These calculated values have been blurred a little, so none is exact.

The energy barrier for three-dimensional migration obtained with approximate hybrid DFT (HSE06) for As_{i} diffusion in zircon-type HfSiO4 (triply positive) is 1.4 eV.
Modelling the O–Al complex (O_{i}–Al_{La}) in hexagonal La2O3 with approximate hybrid DFT (HSE06), one finds that the association energy (> 0 is attractive) for neutral pair from neutral constituents is 0.1 eV.
In approximate DFT (r2SCAN), the energy of segregation from the silicon interior to the interface associated with C in place of Ge or Si at the interface of Si0.5Ge0.5 on Si(001) (1.69×10¹⁴ per cm²) (remark: the alloy is an ordered stand-in) is 0.0 eV.
Question: For the Y–Ta complex (Y_{Hf}–Ta_{Hf}) in monoclinic HfZrO4 (hafnium zirconium oxide) (Pc, chemically ordered alloy), what is the association energy (> 0 is attractive) for neutral pair from neutral constituents in approximate hybrid DFT (HSE06)? Answer: 4.4 eV.
If you need the (3+/2+) defect level below the bottom of the conduction band for the Zr–La complex (Zr_{Al}–La_{Al}) in α-Al2O3, approximate hybrid DFT (HSE06) gives about 8.00 eV.
Modelling the Ga–C complex (Ga_{In}–C_{O}) in cubic In2O3 with approximate hybrid DFT (HSE06), one finds that the (3+/2+) defect level above the top of the valence band is 2.2 eV.
Our approximate DFT (r2SCAN) estimate of the work of separation with slabs frozen at the interface geometry for the amorphous HfO2/crystalline NiTc interface, interfacial oxygen 4.5 nm⁻² (remark: a learned potential made the glass) is 2.46 J/m2.
The approximate r²SCAN with HSE06 band edges φ_Bp for ErAs in contact with 6H-SiC(0001) (remark: this method failed its lab check; 4f levels left out) is 1.39 eV.
With exchange and correlation described by approximate DFT (r2SCAN), the metastable (2+/+) defect level above the top of the valence band for the H–O complex (H_{i}–O_{As}) in zinc-blende AlAs (F-43m) is 0.33 eV.
Going by approximate r²SCAN+rVV10 with HSE06 band edges, the conduction band lineup (SnF3 measured from SrCN2) for the cubic SnF3(111)/rhombohedral SrCN2(01-12) heterojunction should be about -2.20 eV.
